Surrogate-model predictions for real and hypothetical materials (not calculations).

Task: estimate the ML-r²SCAN and PBEsol+U result for Sr6Co(CN2)2N3 (P21212).
Answer: (k_t²)_max 1.2 %